Estimates for ideal, clean interfaces

formula  method  remark  work of separation [J/m²]
F-43m GaP(111)A on R-3m Ca2AsI(0001)  estimated r2SCAN+rVV10  -  0.6
hexagonal Ru(10-10) on top of rhombohedral NiS(11-20)  estimated r2SCAN+rVV10  -  3.2
cubic TaN(100) on top of tetragonal BiOBr(001)  estimated r2SCAN+rVV10  this method failed a lab check: work of separation  0.6
P21/m MoTe2(001) on R-3m RbLuSe2(10-14)  estimated r2SCAN+rVV10  this method failed a lab check: work of separation  0.3
orthorhombic PtSi(100) on top of hexagonal WB2(0001)  estimated r2SCAN+rVV10  -  4.3
half-Heusler ZrCoBi(110) on top of cubic CuCl(110)  estimated r2SCAN+rVV10  -  1.2
Na2O(110)/Al(111) interface  estimated r2SCAN+rVV10  this method failed a lab check: a work of adhesion's change between two substrates  1.4
SrF2(110)/Co(0001) interface  estimated r2SCAN+rVV10  this method failed a lab check: a work of adhesion's change between two substrates  0.5